Estimates, from a fitted model

Columns: ML-estimated formation energy [eV/atom]; ML-estimated linear expansion coefficient [10⁻⁶/K]; ML-estimated elastic modulus [gigapascals]
CsYbHF5 = -3.32, 19.8, 38.1
Si2Br2O3 (R-3) = -2.35, 19.6, 28.8
K3RhF6 = -2.61, 30.1, 42.7
GaCu = -0.13, 17.9, 132
GaBS = -0.45, 8.8, 143
Ce7Te10 = -1.72, 14.7, 65
Ba2InF7 = -3.65, 19.0, 69
YRuO3 = -2.52, 8.6, 192
Sc4F6O = -3.59, 15.6, 121
SrSiCl6 = -1.99, 26.6, 24.3
FeAl2Rh (Fm-3m) = -0.68, 11.4, 260
SnPb3 = -0.02, 26.4, 31.3
ScPb3 = -0.33, 20.5, 32.3
H4Mn (I-43m) = 0.01, 20.5, 69
Cs2ReBr6 = -1.27, 35.5, 16.5
KAl3 = -0.09, 23.5, 56